ML-DFT (r2SCAN) predicts that SrBeI4 in Pnma has a net spin moment of 0.00 μB/atom.

ML-DFT (r2SCAN) gives NaTlCaO$_3$ in P2$_1$/m a vibrational free energy at 200 K of 34 meV/atom.